Surrogate-model predictions for known or invented materials (not simulated directly)

When 4H-SiC covered by a-Ti0.9Hf0.1O1.22N0.52 is calculated with ML-r²SCAN with hybrid band edges (remark: a learned potential made the glass; this method failed a lab check), the electron barrier is -0.83 eV.
We ran ML-r²SCAN+rVV10 with HSE06 band edges on monolayer SnS on TaSe2 (remark: this method failed a lab check) and found that its electron barrier is 1.90 eV.
We ran ML-r2SCAN on a W5Si3 contact to InGaAs2(110) and found that its interface energy is 1.57 J/m².
When a TaV2 contact to Si(110) is calculated with ML-r2SCAN, the interface energy is 0.01 J/m².
When Rh3O2 (P4/mmm) is calculated with ML-r2SCAN, the bulk modulus is 237 GPa.
When C2H8ClN5O (P-1, no. 2) is calculated with ML-r²SCAN+rVV10, the hole mass is 7.4 m_e.
We ran ML-r²SCAN+rVV10 on C4Na10DyN3O12 (P-1) and found that its shear modulus is 23.1 GPa.
When Sr2PN3 (C2/c, no. 15) is calculated with ML-r2SCAN, the predicted band gap is 2.90 eV.
We ran ML-RPBE on ScGeSi(1 3 1) (Cmcm, no. 63) and found that its adsorption energy of OH by RPBE is -1.33 eV.
We ran ML-r²SCAN+rVV10 on a CuPd(110) coating on CaTiO3(100) (orthorhombic perovskite type) (remark: this method failed a lab check) and found that its work of separation is 1.08 J/m².
We ran an ML model of a dielectric-dependent hybrid with spin–orbit coupling on PbZr0.5Ti0.5O3/SrSnO3, coherently strained to (001)-oriented BaGeSe3 (remark: this method failed a lab check) and found that its hole barrier from the first layer into the second is 1.59 eV.
We ran ML-r2SCAN on Zr2MoGe2 (P4/mbm, no. 127) and found that its formation energy is -0.69 eV/atom.
We ran ML-r²SCAN+rVV10 on the 1L WSe2/NbN(100) interface and found that its unrelaxed work of separation is 0.89 J/m².
We ran ML-r²SCAN+rVV10 with HSE06 band edges on Hg-site Ni (Ni_Hg) in mercuric sulfide (P3_221, no. 154) (remark: further charges may be stable) and found that its transition level above valence band (+1/0) is 0.35 eV.
We ran ML-r²SCAN+rVV10 on Au2Pd3(0 2 1) (Cmcm, no. 63) and found that its work function is 5.32 eV.
We ran ML-HSE06 on SrGdSe2F(0 0 1) (P4/nmm, no. 129) (from the bulk band edges) and found that its ionization energy is 5.65 eV.
We ran ML-HSE06 on Ga-site Mg (Mg_Ga) in ordered Ga0.25Al0.75N (P-43m, no. 215) (remark: further charges may be stable) and found that its transition level above valence band (+1/0) is 0.11 eV.
When Co2BiAl(1 1 0) (Fm-3m, no. 225) is calculated with ML-RPBE, the adsorption energy of OH by RPBE is -0.36 eV.
When BaMgSn2(2 1 1) (Pnma, no. 62) is calculated with ML-r2SCAN, the surface energy is 0.54 J/m2.
When Mg on Sc's site in YScO3 (P63cm) (in the growth that favours it most) is calculated with ML-r²SCAN with HSE06 band edges (remark: further charges may be stable), the formation energy with Fermi level in mid gap is -0.10 eV.
When YPtAl4Ge2 (R-3m) is calculated with ML-HSE06, the predicted band gap is 0.00 eV.
When Ca5Sn2 (C2/c, no. 15) is calculated with ML-r2SCAN, the phonon-limited resistivity at 300 K is 111 μΩ cm.
When a native Sr interstitial (Sr_i) in Ba2Sr2InBO7 (I4_1/amd, no. 141) (growth conditions giving the lowest defect formation energy) is calculated with ML-r²SCAN with HSE06 band edges (remark: further charges may be stable), the formation energy with Fermi level in mid gap is 3.97 eV.
When amorphous Si75Mg25 oxynitride with 26% N is calculated with ML-r²SCAN with HSE06's shift (remark: a learned potential made the glass; this method failed a lab check), the predicted Tauc gap is 5.54 eV.